Machine-learning estimates, not calculations

{"compound": "I4/mmm La2BiO2(101) on Fm-3m GeTe(111)", "method": "ML-r2SCAN+rVV10", "remark": "this method failed a lab check: work of separation", "work of separation [J/m²]": 1.11}